Fm$\bar{3}$m TaN(100) deposited on Fm$\bar{3}$m CdF$_{2}$(111) was studied in ML-r2SCAN+rVV10 (remark: this method failed a lab check), where its work of separation W$_{sep}$ equals 1.7 J/m2.